Provenance: each value below was estimated by a machine-learned model emulating the named method, and none was calculated or measured. Some random noise has been added.

The interfacial dopant segregation energy obtained with estimated r2SCAN for a single Ru interstitial sitting between the Ti2In5 film and the Si(100) surface (remark: an idealized interface) is about -2.01 eV.
The short answer is that the estimated r2SCAN segregation energy (negative when the best interface site is more stable than a site inside the semiconductor) for B on the Si sublattice at the interface that Si(111) forms with WC (remark: an idealized interface) is -0.4 eV.
Estimated r2SCAN predicts the segregation energy per dopant atom for the a-Dy0.9Si0.1O1.55/SiGe(100) interface with one B atom in an interstitial position (remark: an idealized interface; a learned potential made the glass) to be -7.51 eV.
At the estimated r2SCAN level, the segregation energy for the a-Al2Mg2O5/Si(100) interface with one Bi atom in place of a host Si atom (remark: an idealized interface; a learned potential made the glass) is -0.6 eV.
The estimated r2SCAN energy of segregation (dopant at the optimal interface site minus dopant in the semiconductor) for substitutional S at the interface of a-PrYO3 on Ge(100) (remark: an idealized interface; a learned potential made the glass) is -3.6 eV.
Density functional theory with estimated r2SCAN puts the best-site segregation energy (interface minus semiconductor interior) for the Na_i defect in the interfacial region of Zr2Rh/Ge(111) (remark: an idealized interface) at -1.5 eV.
Based on estimated r2SCAN, the solute segregation energy (energy with the dopant at its preferred interface site less that with it in the semiconductor) for an extra Ni atom between lattice sites in the interfacial region of NbGe2 (CrSi2 type)/Si(111) (remark: an idealized interface) is estimated at -1.66 eV.
In this work, the interface segregation energy (referenced to the dopant inside the semiconductor, negative if the best interface site attracts it) for the LaOs2 (relaxed from COD 1537874)/Si(111) interface with the Ru interstitial (remark: an idealized interface) at the estimated r2SCAN level is -2.2 eV.
The minimum segregation energy (interface minus semiconductor interior, at the most favourable site) that estimated r2SCAN assigns to a single Ta interstitial sitting between the a-Tm0.7Al0.3O0.91N0.39 film and the SiGe3(001) surface (remark: an idealized interface; a learned potential made the glass) is about -6.36 eV.
[estimated r2SCAN] The solute segregation energy (energy with the dopant at its preferred interface site less that with it in the semiconductor) for the TiGe2 (C54)/SiGe(100) interface with a single C atom replacing Si (remark: an idealized interface) is -0.8 eV.
The predicted bulk-to-interface segregation energy for Be substituting for Ge placed at the CoSi-on-Ge(100) interface (remark: an idealized interface), using estimated r2SCAN, is -0.76 eV.
According to estimated r2SCAN, the segregation energy (final minus initial energy as the dopant leaves the semiconductor interior for the best interface site) for an interstitial Cu atom at the junction of PtGe2 (CaCl2 type) and Si(110) (remark: an idealized interface) equals -1.4 eV.
Density functional theory with estimated r2SCAN puts the energy of segregation (dopant at the optimal interface site minus dopant in the semiconductor) for the C interstitial at the plane of contact between Hf and Ge(100) (remark: an idealized interface) at -4.0 eV.
Turning to the CaGe2 (CaSi2 type)/Si(111) interface with Ga occupying one Si site (remark: an idealized interface), the estimated r2SCAN interface segregation energy amounts to -0.4 eV.
The estimated r2SCAN number for the dopant segregation energy (best interface site relative to the semiconductor interior, negative if the interface is preferred) of the a-Al2O3/Si(100) interface with one Cl atom in an interstitial position (remark: an idealized interface; a learned potential made the glass) is -5.1 eV.
For Li at an interstitial site at the buried interface of HfRu (relaxed from COD 1538250)-covered Si(110) (remark: an idealized interface), we find the estimated r2SCAN interfacial segregation energy (energy at the preferred interface site, taking the semiconductor interior as zero) to be -0.8 eV.
Here the interfacial segregation energy for the Sr/Si(100) interface with the B interstitial (remark: an idealized interface) is given by estimated r2SCAN as -2.67 eV.
